All values below are estimates from a machine-learned model of what the named method would give, not calculations or measurements. Some random noise has been added.

Within the ML-r²SCAN approximation, the separation energy per unit area (after relaxation, impurity kept on the side that minimizes the energy) for the Ce(001)-on-TaSi2(10-11) interface carrying 1.4e15 atoms/cm² of H (remark: not checked against measurements) takes the value about 2.3 J m-2.
In the case of the CuZn(110)/MoB2(01-12) junction incorporating 9.3e14 atoms/cm² of F (remark: this method has passed no lab check, and failed one on pairs that react), the work of separation (relaxed, with the impurity staying on whichever surface gives the lower energy) from ML-r2SCAN+rVV10 is 0.81 J m-2.
Turning to the Cu(111)/ZrC(001) stack with N impurities at 1.4e15 cm⁻² between the layers (remark: not checked against measurements), the ML-r²SCAN relaxed separation work (lower of the values for leaving the impurity on the film or on the substrate) amounts to 0.7 J m-2.
The work of adhesion (energy per area to part the interface into relaxed surfaces, leaving the impurity where the energy is lower) that ML-r²SCAN assigns to Au(111)/Mo-terminated Mo2B(001) with 3.3 atoms of C per square nanometre between film and substrate (remark: not checked against measurements) is 2.0 J m-2.
Density functional theory with ML-r2SCAN+rVV10 puts the relaxed work of separation (impurity left on the energetically preferred surface) for N-terminated Ta2N(-12-11) coated with Sr(111), with a sheet density of 4.9e14 P atoms per cm² at the boundary (remark: this method has passed no lab check, and failed one on pairs that react) at 1.7 J m-2.
According to ML-r²SCAN, the film-substrate work of separation (including relaxation, with the impurity remaining on the surface where it is more stable) for Sb(0001) bonded to LaPO4(010) with 5.4 atoms/nm² of S in between (remark: not checked against measurements) equals 0.0 J m-2.
ML-r²SCAN | the Ag(111)/MoSi2(001) interface with 2/3 ML of P (remark: not checked against measurements) | relaxed interfacial work of separation | 0.59 J m-2
If ML-r2SCAN+rVV10 is used for the Ga(010)/VN(110) boundary decorated with B impurities at 8.4e14 cm⁻² (remark: this method has passed no lab check, and failed one on pairs that react), the resulting relaxed separation energy per unit area is 2.25 J m-2.
Property: interfacial work of separation (both surfaces relaxed, impurity retained by the one that binds it more strongly); system: the Ag(111)/TiN(001) interface with Mg at a coverage of 0.43 ML (remark: not checked against measurements); ML-r²SCAN value: about 1.0 J m-2.
